ML estimates for possibly hypothetical materials (not first-principles results):

Crystal	Space group	System	Theory	Result
KBa(NO2)3	R3	-	ML-r²SCAN	largest longitudinal piezoelectric charge coefficient 7.5 pC/N
TiScCu	Cmcm	-	ML-r²SCAN	L* value 79.0
Rh5 V4 Zn1	I4/mmm	-	ML-r²SCAN	Pugh's ratio B/G 2.26
Re2Ga4O13	Pnnm	-	ML-r²SCAN+rVV10 shifted to the HSE06 gap	Δn (long-wavelength limit) 0.064
NbAl2Pt	P4/mmm	-	ML-r²SCAN	C13 139 GPa
O5 V1 W1	Pmn21	-	ML-r²SCAN+U	lowest energy among non-FM spin configurations, referenced to FM -1 meV per magnetic atom
Br6 K1 Na1 Pb2	R3	-	ML-r²SCAN+rVV10 shifted to the HSE06 gap	estimated optical absorption onset relative to Eg 0.068 eV
HfMo2Sb	Ama2	-	ML-r²SCAN	highest spin moment in any atom-centred sphere 0.29 Bohr magnetons
Sc2Pd3Zn	P-3m1	-	ML-r²SCAN	interband ε2 at 3 eV 7.11
Al1 Bi1 Pd14	P4/mmm	-	ML-r²SCAN	solar absorptance of an opaque sample 31.4 %
Hf2 N4 Si1	Pnma	-	ML-HSE	estimated SOC-corrected band gap 2.79 eV
La3 S6 Sn1	Cmc21	-	ML-r²SCAN+rVV10	interband ε2 at 1 eV 0.99
Cs12Ba8SrMg3Bi4Sb8	Amm2	-	ML-r²SCAN+rVV10 shifted to the HSE06 gap	Δn (long-wavelength limit) 0.113
P5 Zr1	P21/m	-	ML-r²SCAN	C11 147 GPa
TaO	Cmcm	-	ML-r²SCAN	L* value 76.5
As2 Ba1 Ca4 Sb3 Te1	P2/m	-	ML-r²SCAN+rVV10	solar absorptance of an opaque sample 60.3 %
Ce2 Co3 Nd2 O19 Zn9	P21/c	at a temperature of 300 K	ML-r²SCAN	lattice component of thermal diffusivity 0.95 mm²/s
Cu1 Pd6 Ru2	Fmmm	-	ML-r²SCAN	d ln M/d ln V 2.25
Cd1 Ge1 K2 S4	C2	(001) face, from the bulk band edges	ML-r²SCAN	electron affinity (EA) 1.77 eV
Ag4 As1 Au1 Cu1 Sb1	R3m	-	ML-r²SCAN+rVV10	C12 81 GPa
Pa1 S5 Tl5	C2/m	-	ML-r²SCAN shifted to the HSE06 gap	ideal solar conversion efficiency of a 0.5 micron thick PV cell without phonon-assisted absorption 14.8 %
Bi2 Ge2 In2 O12 Ti1	P-1	-	ML-r²SCAN	energy of cohesion 4.86 eV/atom
In3 N3 Sr2 Tm2	I-4m2	-	ML-r²SCAN	resistivity scaling figure of merit ρλ for the best axis 19.7 ×10⁻¹⁶ Ω m²
Cu1 Ga4 Ni3 Y2	P-4m2	-	ML-r²SCAN	interband ε2 at 1.5 eV 15.6